In place of calculations or measurements, all entries below give a machine-learned model's estimate of what the named method would yield. Some random noise has been added.

ML-estimated HSE | the (Cd_Si–Ga_Ge) defect complex in zinc-blende SiGe (chemically ordered alloy) | binding energy Eb for neutral defects (isolated defects minus complex) | about 0.4 eV
[ML-estimated HSE] The binding energy (positive if they attract) (between neutral defects) for Pt on a lattice site paired with Ta at an interstitial site in diamond-cubic Ge (Fd-3m, no. 227) is 1.8 eV.
Modelling the sulfur–phosphorus complex (S_i–P_Si) in elemental silicon with ML-estimated HSE, one finds that the binding energy of the complex (neutral defects, positive if bound) is 0.9 eV.
ML-estimated HSE predicts the E_b (isolated defects minus complex) for neutral defects for interstitial Al next to interstitial S in diamond-cubic Ge (Fd-3m) to be 1.47 eV.
The predicted pairing energy (neutral defects, energy released on pairing) for the manganese–silver complex (Mn_Ge–Ag_i) in zincblende Si0.5Ge0.5 (modeled as an ordered alloy), using ML-estimated HSE, is 1.9 eV.
For a vacancy with two N and one As on neighbouring lattice sites in diamond-cubic germanium (Fd-3m) (remark: all defects neutral), the ML-estimated HSE overall binding energy is 4.98 eV.
Note that the ML-estimated HSE binding energy (positive if they attract) (between neutral defects) for the Al–Ni complex (AlGe–NiGe) in zinc-blende SiGe (an ordered alloy) is about 0.1 eV.
The value we adopt for the ML-estimated HSE pairing energy (neutral pair from neutral constituents, > 0 is attractive) of a defect pair of Co on a lattice site and Zn on a lattice site (Co_Si–Zn_Si) in Si-I is 0.7 eV.
